Estimates for ideal, clean interfaces

Q: What does estimated r²SCAN+rVV10 give for a film of orthorhombic SrSnO3(001) on cubic GaAs(110)?
A: The work of separation is 1.44 J/m².

Q: What does estimated r²SCAN+rVV10 give for a film of orthorhombic CaAg(010) on rhombohedral Sr2NBr(10-11) (remark: this method failed a lab check: work of separation)?
A: The work of separation is 0.44 J/m².

Q: What does estimated r²SCAN+rVV10 give for a film of cubic PdAs2(110) on cubic Co2MnSn(100)?
A: The work of separation is 3 J/m².

Task: estimate the estimated r²SCAN+rVV10 result for a film of cubic YRh2(110) on orthorhombic Cu3Al(100).
Answer: work of separation 3.2 J/m²

Q: What does estimated r²SCAN+rVV10 give for P63/mmc Zr2InN(0001) on P4/mmm NbRu(101)?
A: The work of separation is 4.4 J/m².

Q: What does estimated r²SCAN+rVV10 give for a film of monoclinic As2Se3(010) on cubic Rb2Te(110)?
A: The work of separation is 0.35 J/m².

Q: What does estimated r²SCAN+rVV10 give for Rh(001) on an Al-terminated Ti2AlN(0001) (211 MAX type) substrate (remark: this method has passed no lab check, and failed one on pairs that react)?
A: The work of separation is 5.55 J/m².

Task: estimate the estimated r²SCAN+rVV10 result for a film of hexagonal TaB2(10-12) on cubic RuTe2(110) (remark: this method failed a lab check: work of separation).
Answer: work of separation 2.73 J/m²

Task: estimate the estimated r²SCAN+rVV10 result for Pm-3m MgPd(100) on P21 HfZrO4(001) [ferroelectric hafnia (100)] (remark: this method failed a lab check: work of separation).
Answer: work of separation 1.54 J/m²

Q: What does estimated r²SCAN+rVV10 give for Ba(110) on a B-terminated MgB2(10−14) (aluminium diboride type) substrate (remark: this method has passed no lab check, and failed one on pairs that react)?
A: The work of separation is 1.59 J/m².

Task: estimate the estimated r²SCAN+rVV10 result for Pnma PrScO3(100) on Fd-3m ZnGa2O4(110).
Answer: work of separation 2.66 J/m²

Task: estimate the estimated r²SCAN+rVV10 result for a film of tetragonal ZrAl3(001) on orthorhombic SrNbO3(010).
Answer: work of separation 2.44 J/m²

Q: What does estimated r²SCAN+rVV10 give for a film of cubic Fe(110) on orthorhombic Ni2Si(001)?
A: The work of separation is 4.21 J/m².

Q: What does estimated r²SCAN+rVV10 give for a film of orthorhombic CdP2(100) on cubic CaS(100)?
A: The work of separation is 0.46 J/m².

Task: estimate the estimated r²SCAN+rVV10 result for a film of orthorhombic CaAg(010) on rhombohedral RbHoSe2(11-20) (remark: this method failed a lab check: work of separation).
Answer: work of separation 0.96 J/m²

Q: What does estimated r²SCAN+rVV10 give for a film of cubic Y2C3(110) on cubic Cr(110)?
A: The work of separation is 2.95 J/m².